Estimates for ideal, clean interfaces

ML-estimated r2SCAN+rVV10 run on tetragonal CoSn2(110)/cubic ZrN(100) finished: work per unit area to separate the interface into two free surfaces = 1.41 J m⁻²
ML-estimated r2SCAN+rVV10 run on Pnma Cr3C(011) on P63/mmc Mg(0001) finished: work per unit area to separate the interface into two free surfaces = 2.8 J m⁻²
ML-estimated r2SCAN+rVV10 run on R-3c ZnCO3(10-14) on Pnma PbCl2(001) finished: work per unit area to separate the interface into two free surfaces = 0.46 J m⁻²
ML-estimated r2SCAN+rVV10 run on Pnma TiSi(110) on Cmcm YGe(001) finished: work per unit area to separate the interface into two free surfaces = 1.86 J m⁻²
ML-estimated r2SCAN+rVV10 run on B2 NdCd(110)/cubic LaCd(100) finished: work per unit area to separate the interface into two free surfaces = 1.82 J m⁻²
ML-estimated r2SCAN+rVV10 run on MAX-phase Ti2GaN(0001)/CaCu5-type YCo5(0001) finished: work per unit area to separate the interface into two free surfaces = 5.19 J m⁻²
ML-estimated r2SCAN+rVV10 run on rhombohedral NiS(11-20)/face-centered cubic Ag(100) finished: work per unit area to separate the interface into two free surfaces = 1.45 J m⁻²
ML-estimated r2SCAN+rVV10 run on rhombohedral RbTmO2(10-14)/polar orthorhombic ZrO2(110) finished: work per unit area to separate the interface into two free surfaces = 1.65 J m⁻²
ML-estimated r2SCAN+rVV10 run on hexagonal TaS2(0001)/tetragonal SrMoO4(001) (remark: this method failed a lab check: work of separation) finished: work per unit area to separate the interface into two free surfaces = 0.26 J m⁻²
ML-estimated r2SCAN+rVV10 run on cubic TaIr3(111)/FeSi-type PdGa(110) finished: work per unit area to separate the interface into two free surfaces = 3.79 J m⁻²
ML-estimated r2SCAN+rVV10 run on cubic AuZn(111)/H-phase Ti2AlN(0001) finished: work per unit area to separate the interface into two free surfaces = 3.81 J m⁻²
ML-estimated r2SCAN+rVV10 run on hexagonal Pm(0001)/monoclinic Ni3Sn4(100) finished: work per unit area to separate the interface into two free surfaces = 3.2 J m⁻²